Estimates for ideal, clean interfaces

trigonal La2O2Se(0001)/orthorhombic SrGd2O4(100) interface by estimated r²SCAN+rVV10 => work of separation (WoS) 0.6 J/m²
Be(0001) on ThO2(110) (fluorite structure) by estimated r²SCAN+rVV10 (remark: this method failed a lab check: a work of adhesion's change between two substrates) => interfacial cleavage energy 0.96 J/m²
Fm-3m Rh(110) on Cmc21 Rb2Se3(110) by estimated r²SCAN+rVV10 (remark: this method failed a lab check: work of separation) => work of separation (WoS) 2.14 J/m²
cubic MgAu(100)/TiSi2(010) [Cmcm] interface by estimated r²SCAN+rVV10 => work of separation (WoS) 2.4 J/m²
Ta(110) on Sc-ended ScB2(11−21) (aluminium diboride structure) by estimated r²SCAN+rVV10 (remark: this method has passed no lab check, and failed one on pairs that react) => interfacial cleavage energy 2.7 J/m²
tetragonal WSi2(001)/cubic Laves phase HfMo2(110) interface by estimated r²SCAN+rVV10 => work of separation (WoS) 4.92 J/m²
hexagonal CuS(0001)/tetragonal ZnCN2(110) interface by estimated r²SCAN+rVV10 (remark: this method failed a lab check: work of separation) => work of separation (WoS) 0.6 J/m²
P-3m1 Co2AlSi2(11-20) on P213 RuSi(110) by estimated r²SCAN+rVV10 (remark: this method failed a lab check: work of separation) => work of separation (WoS) 3.99 J/m²
Cmcm TiSi2(010) on Pm-3m ScAl3(111) by estimated r²SCAN+rVV10 => work of separation (WoS) 2.76 J/m²
P63/mmc WSe2(0001) on R-3m KLaO2(0001) by estimated r²SCAN+rVV10 => work of separation (WoS) 0.23 J/m²
Pnnm NiSb2(010) on Pca21 ZrO2(100) by estimated r²SCAN+rVV10 (remark: this method failed a lab check: work of separation) => work of separation (WoS) 0.42 J/m²
bcc V(100)/cubic CuI(100) interface by estimated r²SCAN+rVV10 (remark: this method failed a lab check: work of separation) => work of separation (WoS) 1.47 J/m²
Cd(0001) on an YB2(10−11) substrate by estimated r²SCAN+rVV10 (remark: this method has passed no lab check, and failed one on pairs that react) => interfacial cleavage energy 1.67 J/m²
rhombohedral KErS2(0001)/tetragonal CuInSe2(101) interface by estimated r²SCAN+rVV10 => work of separation (WoS) 0.33 J/m²
R-3 ZnPdF6(01-12) on Cmc21 Si2N2O(100) by estimated r²SCAN+rVV10 => work of separation (WoS) 2.66 J/m²
P-3m1 Ta2C(10-10) on R-3m TlBiS2(10-11) by estimated r²SCAN+rVV10 (remark: this method failed a lab check: work of separation) => work of separation (WoS) 2.8 J/m²
cubic Nb3Ge(100)/cubic YZn(110) interface by estimated r²SCAN+rVV10 => work of separation (WoS) 3.23 J/m²
P213 RhSi(111) on P-6m2 MoP(0001) by estimated r²SCAN+rVV10 => work of separation (WoS) 4.95 J/m²
cubic Mo3Ga(100)/cubic PbSe(100) interface by estimated r²SCAN+rVV10 (remark: this method failed a lab check: work of separation) => work of separation (WoS) 2.02 J/m²
P4/mmm FePd(101) on P63mc MgTe(10-10) by estimated r²SCAN+rVV10 (remark: this method failed a lab check: work of separation) => work of separation (WoS) 1.17 J/m²
hexagonal Hf(0001)/cubic PbS(100) interface by estimated r²SCAN+rVV10 (remark: this method failed a lab check: work of separation) => work of separation (WoS) 3.02 J/m²
Ruddlesden-Popper Ca3Ti2O7(100)/cubic Ge(110) interface by estimated r²SCAN+rVV10 => work of separation (WoS) 0.68 J/m²
Pm-3m PdCu3(100) on Pm-3m CsHgF3(100) by estimated r²SCAN+rVV10 (remark: this method failed a lab check: work of separation) => work of separation (WoS) 2.09 J/m²
R-3m Bi2Se3(0001) on F-43m InAs(111)A by estimated r²SCAN+rVV10 => work of separation (WoS) 0.58 J/m²
tetragonal Sr3SiO5(100)/β-CdUO4(010) interface by estimated r²SCAN+rVV10 => work of separation (WoS) 0.76 J/m²
cubic VH2(111)/cubic Fe(100) interface by estimated r²SCAN+rVV10 => work of separation (WoS) 3.65 J/m²
hexagonal SrPd5(11-21)/hexagonal Ru(0001) interface by estimated r²SCAN+rVV10 => work of separation (WoS) 3.49 J/m²
hexagonal V2AlC(10-10)/hexagonal Re(10-10) interface by estimated r²SCAN+rVV10 => work of separation (WoS) 3.47 J/m²
hexagonal BaAgSb(0001)/orthorhombic RuGa2(010) interface by estimated r²SCAN+rVV10 => work of separation (WoS) 1.05 J/m²
Fm-3m TiN(100) on F-43m TiPtSn(100) by estimated r²SCAN+rVV10 (remark: this method failed a lab check: work of separation) => work of separation (WoS) 1.67 J/m²
tetragonal Sn(110)/trigonal MgO2H2(0001) interface by estimated r²SCAN+rVV10 (remark: this method failed a lab check: work of separation) => work of separation (WoS) 0.24 J/m²
tetragonal NbPd3(001)/hexagonal TlInS2(10-12) interface by estimated r²SCAN+rVV10 (remark: this method failed a lab check: work of separation) => work of separation (WoS) 2.4 J/m²